Estimates, from a fitted model

compound | ML-estimated average atomic volume [Å³]
rhombohedral K3Fe6BrO10 (R3m): 15.18
Sm2Si4O11: 12.88
TeCu6N2F4: 13.62
Ga2Cu2Cr2O11: 12.84
Ba3Ta2Mn0.95Cu0.05O9: 13.96
KSi3HO7: 12.69
HfRuGe0.1Si0.9: 15.59
SmOF: 14.15
orthorhombic TmCoS2 (Pnma): 18.07
Ba4As3: 35.0
monoclinic CsH3Sn6Br2O4 (Cc): 22.6
ZnS(H2N)2 (P21): 10.52
Cs2AgF3: 24.2
FeH4CN: 8.42
orthorhombic LaTaMnO6 (Pbcn): 12.59
Na21H21Br4K3O6Zn2: 15.56
orthorhombic VZn2HS5 (Pnma): 19.85
GaH3Br3: 22.7
Li7Ce21Mn8O12: 20.5
GaC2SN5Cl3: 20.3
RbSn2Au4: 23.7
V2H7Ga7P2FCl: 14.83
AsPd3In2: 17.29
Ta3Cl8: 22.9
KNa3PbO4: 16.54
Yb4Ga23Ni6: 16.45
LiTa3: 17.22
TiGa1.27Si0.73: 15.43
K3NbSeClF11: 17.57
Cs3Sn5I3F10: 25.7
Eu2Y4W4O21: 12.81
Si2SbH3N10: 13.26